Values estimated by a neural network for known or invented materials (not simulated directly).

Y2Te3 (yttrium telluride) (P-3m1, no. 164), Te-site vacancy, at the defect's most favorable μ limit
functional: ML-r2SCAN with HSE06 band edges
remark: further charges may be stable
formation energy with Fermi level in mid gap: 1.4 eV

Ag2W2O7 (silver tungsten oxide) (P-1, no. 2)
functional: ML-DFT (r2SCAN)
shear modulus: 23 GPa

KTaO3 (potassium tantalum oxide) (P-3m1, no. 164), (0001)-oriented surface, from the bulk band edges
functional: ML-hybrid DFT (HSE06)
ionization potential: 5.6 eV

V2SiO5(112) surface (I41/amd, no. 141), from the bulk band edges
functional: ML-hybrid DFT (HSE06)
ionization potential: 6.5 eV

Al3O5 (aluminum oxide) (Immm, no. 71)
functional: ML-DFT (r2SCAN)
static permittivity: 9

intermetallic Ag5HgIn2 (Amm2, no. 38)
functional: ML-DFT (r2SCAN)
mean linear thermal expansion at 300 K: 24 ppm/K

CsAgSe (cesium silver selenide) (Cmcm, no. 63)
functional: ML-hybrid DFT (HSE06)
electronic permittivity: 4.1

Os (0001)/antimonene monolayer junction
functional: ML-r2SCAN+rVV10
unrelaxed work of separation: 1.8 J/m²

Bi2TeSI2 (Pm)
functional: ML-r2SCAN+rVV10
estimated band gap: 1.6 eV

orthorhombic Ca3Ti2O7 (100) deposited on cubic InAs (110)
functional: ML-r2SCAN+rVV10 with HSE06 band edges
valence offset (film less substrate): -2.6 eV

CuZn (110)/SnS2 monolayer junction
functional: ML-r2SCAN+rVV10 with HSE06 band edges
remark: this method failed a lab check
electron barrier: 0.7 eV

amorphous Si59B33Zn8 oxide
functional: ML-r2SCAN+rVV10
remark: a learned potential made the glass
density: 2.3 g/cm³